Machine-learning estimates, not calculations

| crystal | functional | remark | work of separation [J/m²] |
|---|---|---|---|
| F-43m HfPdSn(110)/F-43m BP(110) | surrogate r2SCAN+rVV10 | - | 2.4 |
| P-6m2 TaN(10-10)/I4/m Ta4N5(100) | surrogate r2SCAN+rVV10 | - | 2 |
| Pm-3m NdCd(100)/P63/mmc Ti2GaN(0001) | surrogate r2SCAN+rVV10 | - | 3 |
| Pm-3m AuZn(111)/R-3 Pd20Te7(11-20) | surrogate r2SCAN+rVV10 | - | 2.5 |
| Fd-3m HfMo2(110)/Pnma PbBr2(101) | surrogate r2SCAN+rVV10 | this method failed a lab check: work of separation | 2 |
| Pm-3m FeCo(110)/P63/m Ti3Se4(10-10) | surrogate r2SCAN+rVV10 | - | 2.1 |
| Fd-3m NdMg2(111)/Pm-3m CsBr(110) | surrogate r2SCAN+rVV10 | this method failed a lab check: work of separation | 0.4 |
| F-43m VFeSb(110)/F-43m TiCoSb(100) | surrogate r2SCAN+rVV10 | - | 2.7 |
| Im-3m Li(110)/P63/mcm Zr5Si3(10-10) | surrogate r2SCAN+rVV10 | - | 2 |
| Cmcm BaPd(010)/Fd-3m YRh2(110) | surrogate r2SCAN+rVV10 | - | 1.9 |
| Pnma NiSi(011)/P-31m Li2ZrF6(10-11) | surrogate r2SCAN+rVV10 | this method failed a lab check: work of separation | 0.3 |
| Pm-3m LuPd(110)/F-43m CdTe(110) | surrogate r2SCAN+rVV10 | this method failed a lab check: work of separation | 1.5 |
| Pm-3m TbMg(100)/P4/nmm WO3(001) | surrogate r2SCAN+rVV10 | this method failed a lab check: work of separation | 4.4 |
| Fd-3m Bi2Ir2O7(110)/F-43m LiAlSi(110) | surrogate r2SCAN+rVV10 | this method failed a lab check: work of separation | 2.5 |
| I4/mmm In(101)/P4/mmm NbIr(100) | surrogate r2SCAN+rVV10 | - | 3.4 |
| Fd-3m YRh2(111)/P63/mmc Ti2AlN(0001) | surrogate r2SCAN+rVV10 | - | 3.8 |